Values estimated by a neural network for materials that may not exist (not first-principles results).

According to ML-r2SCAN+U, Ba2 Fe1 O5 Sc1 (space group Cmc2₁) (evaluated at temperature T = 300 K) has a polycrystalline lattice thermal conductivity (100 nm grain size) of 2.2 W/(m K). At the ML-HSE06+SOC level, the In₀.₆₈₇₅Al₀.₃₁₂₅As₀.₈₇₅P₀.₁₂₅/Al₀.₃₇₅In₀.₆₂₅Sb heterojunction, pseudomorphic on In₀.₈₁₂₅Al₀.₁₈₇₅Sb(001) shows an estimated band gap Eg of In₀.₆₂₅Al₀.₃₇₅Sb of 0.63 eV. According to ML-r2SCAN with HSE06 band edges, Si-site Mn (Mn(Si)) in wurtz-stannite Cu₂HgSiSe₄ (growth conditions most conducive to defect formation) (remark: further charges may be stable) has an E_f(q = -1, EF = E_VBM) of 1.4 eV. At the ML-r2SCAN+SOC level, Br16 Hg3 Tl10 (space group I4/m) shows a hole-band spin splitting of 0.0 meV. According to ML-r2SCAN meta-GGA, B1 Cu1 Pd3 Sr1 (space group P6/mmm) has a heat of formation with spin-orbit effects included of -0.5 eV per atom. At the ML-r2SCAN meta-GGA level, Ca2 Mg1 Pd3 Zn4 (space group P4̄m2) shows a universal anisotropy index A^U of 0.8. At the ML-r2SCAN meta-GGA level, ZrCuAu4Zn2 (space group R-3m) shows a ρλ product along the best axis of 11 ×10⁻¹⁶ Ω m². At the ML-r2SCAN+SOC level, Ca1 Mg1 O8 S2 (space group R3̄) shows a spin-splitting coefficient αVB of 0.000 eV Å. At the ML-r2SCAN meta-GGA level, N1 Ti1 W1 (space group P4/nmm) shows an elastic modulus c33 of 509 GPa. At the ML-r2SCAN+rVV10 level, MoNi2ZnP3 (space group Immm) shows a density of states at the Fermi level of 0.34 per eV per atom. At the ML-r2SCAN meta-GGA level, Cs1 H6 Ir1 K2 (space group Fm3̄m) shows an estimated hydrostatic deformation potential of the gap (dE_g/dlnV) of -1.5 eV. At the ML-r2SCAN shifted to the HSE06 gap level, As1 O7 Sb1 Zn2 (space group Cm) shows a direct absorption edge (α = 10 μm⁻¹) of 5.0 eV. At the ML-r2SCAN+rVV10 level, CuAl(112̄) on Ir(110) shows a contact potential of -0.7 eV. At the ML-r2SCAN shifted to the HSE06 gap level, Cr2 Ga1 Li1 O8 (space group I4̄m2) shows an absorption coefficient at 589 nm from direct transitions of 0 per μm. At the ML-r2SCAN meta-GGA level, Bi3 P3 S1 Sc8 (space group R3̄m) shows an absorptive part ε2 of the interband dielectric function averaged from 800 to 2500 nm of 17. At the ML-r2SCAN+rVV10 level, Cs2 S4 W1 (space group C2) shows a F_vib including zero-point energy at 100 K of 22 meV per atom.